ML estimates for materials that may not exist.

glassy Si0.4Al0.22Zr0.2Hf0.18O1.646N0.163 by ML-r2SCAN+rVV10 (remark: a learned potential made the glass) => ΔE_form -3.07 eV per atom
C7H3N3O4 (Pbcn) by ML-r2SCAN meta-GGA => static dielectric constant ε_0 4.36
Zr6CrSn2 (P-62m) by ML-r2SCAN meta-GGA => free-carrier plasma frequency 2.20 eV
As7Bi2Mg14N7O24 (R3c) by ML-r2SCAN meta-GGA => predicted band-gap energy 2.97 eV